BiNaCs2O3 in P213, temperature: 300
functional: ML-r²SCAN
isotropic average of the lattice thermal conductivity tensor at 300 K without isotopic disorder (phonon Boltzmann equation, r2SCAN meta-GGA): 0.70 W/(m K)

amorphous Ta42Zr43Si15 oxide
functional: ML-r²SCAN
remark: a learned potential made the glass
low-frequency dielectric constant: 17.0

(023) Ta2ZrN4 surface in Cmcm
functional: ML-r²SCAN
DFT-r2SCAN adsorption energy of atomic nitrogen: -1.11 eV

ZnBa3O4 in Pmc21
functional: ML-r²SCAN
r2SCAN electronic dielectric constant: 4.06